{"compound": "trigonal Al₂GeTe₂", "space_group": "P3̄m1, trigonal", "system": "(101̄1) face", "method": "ML-r²SCAN+rVV10", "surface energy [J/m^2]": 0.52}
{"compound": "cubic KTe₄Ti₂", "space_group": "Fd3̄m, cubic", "system": "(3 1 0) face", "method": "ML-r2SCAN", "surface energy [J/m^2]": 0.25}
{"compound": "SrSO4", "space_group": "Cmcm", "system": "(100) surface", "method": "ML-r2SCAN", "surface energy [J/m^2]": 0.36}
{"compound": "monoclinic CaGe₂O₅", "space_group": "C2/c, monoclinic", "system": "(0 0 1) face", "method": "ML-r2SCAN", "surface energy [J/m^2]": 1.12}